# Surrogate-model predictions for materials that may not exist

[ML-r²SCAN+rVV10 with HSE06 band edges] CoAl(110) on SrO-ended SrTiO3(001) (cubic perovskite structure): n-type Schottky barrier = 0.89 eV
[ML-r²SCAN+rVV10 with HSE06 band edges] TiO2(101) (rutile type) with a Li(110) overlayer: n-type Schottky barrier = 0.25 eV
[ML-r²SCAN+rVV10 with HSE06 band edges] B-type pentoxide-type Nb2O5(100) with a NiAl(110) overlayer: n-type Schottky barrier = 0.36 eV
[ML-r²SCAN+rVV10 with HSE06 band edges] rock salt-type ScN(001) with a K(110) overlayer: n-type Schottky barrier = -0.46 eV
[ML-r²SCAN+rVV10 with HSE06 band edges] orthorhombic perovskite-type LaGaO3(100) with a Rh(001) overlayer: n-type Schottky barrier = 2.38 eV
[ML-r²SCAN+rVV10 with HSE06 band edges] rutile-type MgF2(100) with a Zr(0001) overlayer: n-type Schottky barrier = 2.30 eV
[ML-r²SCAN+rVV10 with HSE06 band edges] wolframite-type MgWO4(010) with a Cu3Au(111) overlayer: n-type Schottky barrier = 1.06 eV
[ML-r²SCAN+rVV10 with HSE06 band edges] Zn(0001) on SiO2(001) (α-cristobalite structure): n-type Schottky barrier = 3.22 eV
[ML-r²SCAN+rVV10 with HSE06 band edges] Bi(0001) on La2SiO5(−101) (X1 oxyorthosilicate structure): n-type Schottky barrier = 3.26 eV
[ML-r²SCAN+rVV10 with HSE06 band edges] β-YF3-type YF3(001) with an Ag(001) overlayer: n-type Schottky barrier = 4.27 eV
[ML-r²SCAN+rVV10 with HSE06 band edges] rock salt-type BaO(001) with a Ru(0001) overlayer: n-type Schottky barrier = 1.53 eV
[ML-r²SCAN+rVV10 with HSE06 band edges] SiO2(0001) (quartz type) with a Cu3Au(111) overlayer: n-type Schottky barrier = 2.74 eV